According to ML-r2SCAN, the (0 1 0) face of SrSi (Cmcm) has a directionally averaged tensile surface stress of 1.06 N/m. At the ML-r2SCAN level, the (0001) face of InGa7Ge6N16 (R-3) shows a directionally averaged tensile surface stress of -0.05 N/m. At the ML-r²SCAN+rVV10 level, the (10-10) face of CaAgB (P63mc) shows a directionally averaged tensile surface stress of 0.38 N/m. According to ML-r2SCAN, the (2 1 1) face of YMg4Ga2 (P42/mnm) has a directionally averaged tensile surface stress of 0.70 N/m. At the ML-r2SCAN level, the (001) surface of Ru2Ni (Pnma) shows a directionally averaged tensile surface stress of 2.53 N/m. At the ML-r²SCAN+rVV10 level, the (001) surface of K4SiSe2S2 (P21212) shows a directionally averaged tensile surface stress of 0.15 N/m. At the ML-r²SCAN+U level, the (0 0 1) face of Sr4V4BiO15 (P-1) shows a directionally averaged tensile surface stress of 0.37 N/m. At the ML-r2SCAN level, the (001) surface of YTa3Ti4Se2O21 (P-1) shows a directionally averaged tensile surface stress of 0.26 N/m. At the ML-r2SCAN level, the (1 0 2) face of K4Ta2Nb2Br5O5 (P4/mmm) shows a directionally averaged tensile surface stress of 0.30 N/m. According to ML-r²SCAN+U, the (11-20) face of Sr2NiWO6 (R-3m) has a directionally averaged tensile surface stress of 0.26 N/m. According to ML-r2SCAN, the (10-11) face of Ba3(AsO4)2 (R-3m) has a directionally averaged tensile surface stress of 0.55 N/m. At the ML-r2SCAN level, the (1 0 0) face of SrMgSi (P4/nmm) shows a directionally averaged tensile surface stress of 0.59 N/m.